ML-r2SCAN+rVV10 shifted to the HSE06 gap predicts that CuAl2Se3I (#8) has an onset of direct absorption at 10 per μm of 4.07 eV.

ML-r2SCAN shifted to the HSE06 gap predicts that La2WO4(SO3)2 (#15) has an onset of direct absorption at 10 per μm of 5.08 eV.

ML-r2SCAN shifted to the HSE06 gap gives K4ZrO4 (#174) an onset of direct absorption at 10 per μm of 5.73 eV.

ML-r2SCAN shifted to the HSE06 gap gives LiAg2VO4 (#64) an onset of direct absorption at 10 per μm of 3.88 eV.

ML-r2SCAN shifted to the HSE06 gap with spin–orbit coupling gives La2LuPO3 (C2) an onset of direct absorption at 10 per μm of 2.50 eV.

ML-r2SCAN shifted to the HSE06 gap predicts that Rb7BaY2B15O30 (#155) has an onset of direct absorption at 10 per μm of 7.84 eV.

ML-r2SCAN+U shifted to the HSE06 gap gives ZnMnGe2O6 (P42mc) an onset of direct absorption at 10 per μm of 5.36 eV.

ML-r2SCAN shifted to the HSE06 gap gives In3O3N (#166) an onset of direct absorption at 10 per μm of 3.31 eV.

ML-r2SCAN shifted to the HSE06 gap gives RbLuMo2Se8 (#60) an onset of direct absorption at 10 per μm of 2.08 eV.

ML-r2SCAN+rVV10 shifted to the HSE06 gap gives Sr3Te2S (#71) an onset of direct absorption at 10 per μm of 3.45 eV.

ML-r2SCAN+U shifted to the HSE06 gap gives Y2VO4 (#14) an onset of direct absorption at 10 per μm of 3.44 eV.

ML-r2SCAN+rVV10 shifted to the HSE06 gap predicts that MgZnTeS (#146) has an onset of direct absorption at 10 per μm of 3.81 eV.

ML-r2SCAN+U shifted to the HSE06 gap predicts that Tl2MgBaF6 (#225) has an onset of direct absorption at 10 per μm of 5.59 eV.

ML-r2SCAN shifted to the HSE06 gap gives K3BiO3 (#14) an onset of direct absorption at 10 per μm of 4.22 eV.

ML-r2SCAN+U shifted to the HSE06 gap predicts that RbKPuF6 (#163) has an onset of direct absorption at 10 per μm of 7.62 eV.

ML-r2SCAN+rVV10 shifted to the HSE06 gap gives Na2Gd2ICl7 (Cm) an onset of direct absorption at 10 per μm of 5.51 eV.

ML-r2SCAN+rVV10 shifted to the HSE06 gap predicts that chalcopyrite CdSiSb2 has an onset of direct absorption at 10 per μm of 1.85 eV.

ML-r2SCAN+rVV10 shifted to the HSE06 gap gives RbKAs2P (#69) an onset of direct absorption at 10 per μm of 1.52 eV.

ML-r2SCAN shifted to the HSE06 gap predicts that GdVPtO6 (#14) has an onset of direct absorption at 10 per μm of 3.23 eV.

ML-r2SCAN shifted to the HSE06 gap predicts that Rb3NbF8 (I-42m) has an onset of direct absorption at 10 per μm of 7.41 eV.

ML-r2SCAN+U shifted to the HSE06 gap gives FeCoV2O8 (#12) an onset of direct absorption at 10 per μm of 3.35 eV.

ML-r2SCAN+rVV10 shifted to the HSE06 gap gives BiHg2I2 (#2) an onset of direct absorption at 10 per μm of 1.95 eV.

ML-r2SCAN shifted to the HSE06 gap gives Ce3Ge6N11 (#100) an onset of direct absorption at 10 per μm of 5.24 eV.

ML-r2SCAN+rVV10 shifted to the HSE06 gap gives MgZn3S4 (#31) an onset of direct absorption at 10 per μm of 4.74 eV.

ML-r2SCAN+rVV10 shifted to the HSE06 gap predicts that Al2(SeO3)2(SeO4) (#36) has an onset of direct absorption at 10 per μm of 6.08 eV.

ML-r2SCAN shifted to the HSE06 gap gives Ba2MgSnS5 (#36) an onset of direct absorption at 10 per μm of 3.19 eV.

ML-r2SCAN+rVV10 shifted to the HSE06 gap predicts that La2SnH8 (#12) has an onset of direct absorption at 10 per μm of 2.69 eV.

ML-r2SCAN shifted to the HSE06 gap gives Li2CaPaI8 (#91) an onset of direct absorption at 10 per μm of 5.30 eV.

ML-r2SCAN shifted to the HSE06 gap predicts that RbNa2BO3 (Pmmn) has an onset of direct absorption at 10 per μm of 7.10 eV.

ML-r2SCAN shifted to the HSE06 gap predicts that Fr3TlO3 (#14) has an onset of direct absorption at 10 per μm of 3.35 eV.

ML-r2SCAN+U shifted to the HSE06 gap gives Ca3CoNbO7 (#8) an onset of direct absorption at 10 per μm of 3.51 eV.

ML-r2SCAN+U+rVV10 shifted to the HSE06 gap predicts that CsKRbMnCl6 (#7) has an onset of direct absorption at 10 per μm of 2.74 eV.